Rough figures, taken from calculations and perturbed at random.

Note on the Bi-on-As substitutional defect at the interface of AlAs on (001)-oriented GaAs (sheet concentration of 1.56×10¹⁴ atoms/cm²): band offset shift (AlAs − GaAs) with approximate HSE06 is 0.01 eV.
With the approximate HSE06 functional, the energy of segregation to the interface from within InP for boron substituted for gallium or indium at the interface between In0.5Ga0.5As and the InP(001) substrate (sheet concentration of 1.43×10¹⁴ atoms/cm²) works out to -0.10 eV.
Here the (0/1−) defect level above the top of the valence band for a pair made of substitutional Ge and substitutional P in cubic diamond (C) (remark: at or just beyond a band edge in HSE06) is given by approximate HSE06 as 5.39 eV.
Going by approximate LDA (Quantum ESPRESSO, on a learned potential's structure), the segregation energy normalized by the number of defects for the Rh Σ11(113) grain boundary with H at interstitial site 1 should be -0.1 eV.
The approximate r2SCAN unrelaxed interfacial separation energy per unit area for Mg on amorphous SiO2 (remark: a learned potential made the glass) is about 1.5 J/m².
